Surrogate-model predictions

| crystal | symmetry | system | theory | remark | transition level above valence band (+2/+1) [eV] |
|---|---|---|---|---|---|
| monoclinic HfO$_{2}$ | P2$_{1}$/c, #14 | La–O complex (La$_\text{Hf}$–O$_\text{i}$) | estimated DFT-HSE06 | shallow levels aren't counted | 0.45 |